Calculated results with some random noise added

BAs (space group F-43m), vacancy-mediated Se_As (V_As partner) in the 0 charge state, zinc-blende by approximate r2SCAN (remark: In r2SCAN the search met a form with two or more host atoms on other elements' sites, 4.9 eV under the path's top; The r2SCAN search in 64 sites also met a path whose top is at only about 6.1 eV; The program warned of unstable_filling at the lowest form or on the highest hop, so an electronic state may not be the lowest; At the highest saddle the closed shell isn't the lowest electronic state) -> long-range migration barrier (in all three dimensions) 6.43 eV
HfSiO4 (space group I41/amd), Pt(i), q = +2, zircon-type by approximate r2SCAN -> kinetic barrier to long-range diffusion (along [0 0 1]) 1.27 eV
zinc-blende GaP, B in interstitial configuration carrying total charge +1 by approximate r2SCAN -> diffusion barrier (in all three dimensions) 0.63 eV
Ti (space group P63/mmc), vacancy-assisted In on Ti sites (with V_Ti), hcp by approximate r2SCAN -> migration enthalpy (within the (0 0 1) plane) 0.87 eV
GeO2, Mo_int(+5), rutile, unpaired electrons: 1 by approximate r2SCAN (remark: r2SCAN's barrier changed by +0.49 eV from the smaller supercell to the larger, so it may not be converged in the cell's size) -> migration barrier (along [0 1 0]) 2.05 eV
4H-SiC, +1 state of F interstitial by approximate HSE06 -> migration barrier (within the (0 0 1) plane) 2.49 eV
GaN (space group P63mc), Ca_Ga + V_Ga complex with charge -4, wurtzite by approximate HSE06 (remark: The guest and the vacancy have formal charges of one sign, so they may repel, and be kept together only by the definition) -> migration energy (within the (0 0 1) plane) 2.32 eV
fcc Au, Al_Au + V_Au complex by approximate r2SCAN -> activation energy for migration (in all three dimensions) 0.02 eV
BN, interstitial Si, q = 0, zinc-blende by approximate r2SCAN (remark: At the highest saddle the closed shell isn't the lowest electronic state) -> kinetic barrier to long-range diffusion (in all three dimensions) 5.39 eV
Y2O3 (space group Ia-3), -2 state of interstitial S atoms, bixbyite by approximate HSE06 (remark: In r2SCAN a form with the displaced host atom further from the guest, or the host further rearranged, lies up to 1.1 eV below the lowest compact form) -> migration enthalpy (in all three dimensions) 1.31 eV
HfO2, La interstitial carrying total charge +3, monoclinic by approximate r2SCAN (remark: In r2SCAN a form with the displaced host atom further from the guest, or the host further rearranged, lies up to 0.1 eV below the lowest compact form) -> migration barrier (along [1 1 0]) 1.94 eV
AlN (space group P63mc), C_i in charge state -2, wurtzite by approximate r2SCAN (remark: In r2SCAN a form with the displaced host atom further from the guest, or the host further rearranged, lies up to 0.1 eV below the lowest compact form) -> migration barrier (in all three dimensions) 1.43 eV
Al2O3 (space group C2/m), interstitially diffusing Co [0], θ-phase, unpaired electrons: 1 by approximate r2SCAN -> migration barrier (along [0 1 0]) 0.22 eV
Ag, interstitially diffusing F, fcc by approximate r2SCAN -> energy barrier for diffusion (excluding formation) (in all three dimensions) 0.64 eV